ML estimates for known or invented materials

## CrSeI [F-43m]
ML-HSE06 results
estimated band gap: 1.4 eV

## Bi3 Ir8 O36 Sr9 [R3, No. 146]
ML-HSE06 results
estimated band gap: 0.7 eV

## Cd1 Cs1 Gd1 Se12 Ta2 [C2/c, No. 15]
ML-HSE06 results
estimated band gap: 1.9 eV

## O32 Sn1 Zr15 [P1, No. 1]
ML-PBE0 results
estimated band gap: 6.1 eV

## Gd1 Ge1 O6 Sb1 [P312, No. 149]
ML-HSE06 with spin-orbit coupling results
estimated band gap: 5.4 eV

## silver lanthanum double molybdate (LaAgMo<sub>2</sub>O<sub>8</sub>) [Pnnm, No. 58]
ML-HSE06 results
estimated band gap: 3.9 eV

## YCd2SbI4 [R3m]
ML-HSE06 results
estimated band gap: 1.5 eV

## Ba1 Mn2 S3 [Immm, No. 71]
ML-GW (G0W0@r²SCAN) results
estimated band gap: 2.4 eV

## Ac3 N8 Ta3 [P4/mbm, No. 127]
ML-HSE06 results
estimated band gap: 0.5 eV

## H7 I1 O4 P6 [P-1, No. 2]
ML-HSE06 results
estimated band gap: 4.1 eV

## Ag2 As1 S4 Tl1 [Ama2, No. 40]
ML-HSE06 results
estimated band gap: 2.1 eV

## F1 In1 O5 Se2 [C222<sub>1</sub>, No. 20]
ML-HSE06 results
estimated band gap: 5.1 eV

## C<sub>4</sub>H<sub>12</sub>GaNO [P2<sub>1</sub>/c, No. 14]
ML-HSE06 results
estimated band gap: 6.3 eV

## Sc3Sn3Au4 [Cmmm]
ML-HSE06 results
estimated band gap: 0.0 eV

## Ag1 Al2 Li1 S4 [Pc, No. 7]
ML-HSE06 results
estimated band gap: 4.1 eV

## YInSe3 [Pnma]
ML-HSE06 results
estimated band gap: 1.6 eV